Estimated by a model fitted to DFT

Q: What does ML-HSE06 give for carbon at an interstitial site adjacent to silicon replacing nitrogen in hexagonal GaN (remark: shallow levels aren't counted)?
A: The (3+/2+) CTL below the CBM is 2.59 eV.

Q: What does ML-HSE06 give for Cl on P's site next to S on P's site in zinc-blende GaP (F-43m)?
A: The pairing energy ((Cl<sub>P</sub>–S<sub>P</sub>) (q = +1) formed from Cl<sub>P</sub> (q = 0) + S<sub>P</sub> (q = +1), energy cost of separating the pair) is 0.32 eV.

Task: estimate the ML-HSE06 result for hydrogen at an interstitial site adjacent to rhenium replacing gallium in zinc-blende GaAs (F-43m, #216).
Answer: pairing energy (neutral defects, energy cost of separating the pair) 1.22 eV

Q: What does estimated HSE06 give for sulfur replacing oxygen adjacent to lithium replacing magnesium in rock-salt MgO?
A: The pairing energy ((Li<sub>Mg</sub>–S<sub>O</sub>) (q = -1) formed from Li<sub>Mg</sub> (q = -1) + S<sub>O</sub> (q = 0), energy cost of separating the pair) is 0.37 eV.

Task: estimate the ML-predicted HSE06 result for C on O's site next to a vacancy of Sn in rutile SnO2 (P42/mnm).
Answer: pairing energy ((C<sub>O</sub>–V<sub>Sn</sub>) (q = +4) formed from C<sub>O</sub> (q = +4) + V<sub>Sn</sub> (q = 0), energy cost of separating the pair) 6.81 eV

Task: estimate the ML-HSE06 result for Be on Sn's site next to a vacancy of Sn in α-SnO (P4/nmm).
Answer: pairing energy ((Be<sub>Sn</sub>–V<sub>Sn</sub>) (q = -2) formed from Be<sub>Sn</sub> (q = 0) + V<sub>Sn</sub> (q = -2), energy cost of separating the pair) 0.46 eV

Task: estimate the ML-estimated HSE06 result for phosphorus replacing silicon adjacent to germanium replacing silicon in α-quartz SiO<sub>2</sub>.
Answer: pairing energy ((Ge<sub>Si</sub>–P<sub>Si</sub>) (q = -1) formed from Ge<sub>Si</sub> (q = 0) + P<sub>Si</sub> (q = -1), energy cost of separating the pair) 1.11 eV

Q: What does ML-HSE06 give for Ag on Zr's site next to interstitial N in monoclinic ZrO2 (P21/c) (remark: shallow levels aren't counted)?
A: The (1-/2-) CTL above the VBM is 2.78 eV.

Q: What does ML-predicted HSE06 give for nickel at an interstitial site adjacent to niobium replacing hafnium in monoclinic HfO<sub>2</sub> (P2<sub>1</sub>/c, #14)?
A: The pairing energy ((Nb<sub>Hf</sub>–Ni<sub>i</sub>) (q = 0) formed from Nb<sub>Hf</sub> (q = 0) + Ni<sub>i</sub> (q = 0), energy cost of separating the pair) is 0.41 eV.

Q: What does estimated HSE06 give for Cr<sub>i</sub> migration in cuprite Cu<sub>2</sub>O (Pn-3m, #224) (q = +3)?
A: The migration barrier is 0.78 eV.

Q: What does surrogate HSE06 give for Ga on Se's site next to Zr on W's site in 2H-WSe2 (P63/mmc) (remark: shallow levels aren't counted)?
A: The (1-/2-) CTL below the CBM is 0.22 eV.

Task: estimate the estimated HSE06 result for carbon at an interstitial site adjacent to magnesium replacing boron in h-BN (remark: shallow levels aren't counted).
Answer: (2-/3-) CTL above the VBM 5.09 eV

Q: What does surrogate r2SCAN give for Hf<sub>i</sub> migration in wurtzite BeO (P6<sub>3</sub>mc, #186) (q = +2)?
A: The migration barrier is 2.15 eV.

Q: What does ML-predicted HSE06 give for phosphorus replacing aluminum adjacent to manganese replacing aluminum in θ-Al<sub>2</sub>O<sub>3</sub> (C2/m, #12)?
A: The pairing energy ((Mn<sub>Al</sub>–P<sub>Al</sub>) (q = -1) formed from Mn<sub>Al</sub> (q = -1) + P<sub>Al</sub> (q = 0), energy cost of separating the pair) is 0.34 eV.

Task: estimate the ML-HSE06 result for Cl on O's site next to interstitial Be in HfSiO4 (I41/amd) (remark: shallow levels aren't counted).
Answer: (1-/3-) CTL above the VBM 6.88 eV

Q: What does surrogate HSE06 give for fluorine at an interstitial site adjacent to germanium replacing zinc in wurtzite ZnO (P6<sub>3</sub>mc, #186)?
A: The pairing energy (Fermi level in the middle of the gap, energy cost of separating the pair) is 1.1 eV.

Q: What does surrogate HSE06 give for interstitial Cu next to interstitial H in cubic BAs (F-43m)?
A: The pairing energy ((Cu<sub>i</sub>–H<sub>i</sub>) (q = 0) formed from Cu<sub>i</sub> (q = +1) + H<sub>i</sub> (q = -1), energy cost of separating the pair) is 1.28 eV.

Q: What does surrogate HSE06 give for cobalt at an interstitial site adjacent to tellurium on a lattice site in diamond cubic Si (Fd-3m, #227)?
A: The pairing energy (Fermi level at the conduction band minimum, energy cost of separating the pair) is 0.45 eV.

Task: estimate the estimated r2SCAN result for Bi<sub>i</sub> migration in zinc-blende InP (F-43m, #216) (q = -1).
Answer: migration barrier 1.09 eV

Q: What does ML-estimated HSE06 give for lanthanum replacing strontium adjacent to germanium replacing titanium in antiferrodistortive TiSrO<sub>3</sub>?
A: The pairing energy (Fermi level in the middle of the gap, energy cost of separating the pair) is -0.16 eV.

Task: estimate the surrogate HSE06 result for tungsten replacing gallium adjacent to fluorine replacing oxygen in beta-Ga<sub>2</sub>O<sub>3</sub> (C2/m, #12).
Answer: pairing energy ((F<sub>O</sub>–W<sub>Ga</sub>) (q = +1) formed from F<sub>O</sub> (q = +1) + W<sub>Ga</sub> (q = 0), energy cost of separating the pair) 0.08 eV

Q: What does ML-predicted HSE06 give for potassium at an interstitial site adjacent to zirconium replacing scandium in cubic Sc<sub>2</sub>O<sub>3</sub> (remark: shallow levels aren't counted)?
A: The (2+/0) CTL above the VBM is 4.82 eV.

Task: estimate the ML-predicted HSE06 result for Fe<sub>i</sub> migration in garnet Al<sub>5</sub>Y<sub>3</sub>O<sub>12</sub> (Ia-3d, #230) (q = +1).
Answer: migration barrier 0.49 eV

Q: What does ML-estimated HSE06 give for interstitial Cu next to interstitial Ni in 2H-MoS2 (P63/mmc)?
A: The pairing energy ((Cu<sub>i</sub>–Ni<sub>i</sub>) (q = +1) formed from Cu<sub>i</sub> (q = +1) + Ni<sub>i</sub> (q = 0), energy cost of separating the pair) is 0.13 eV.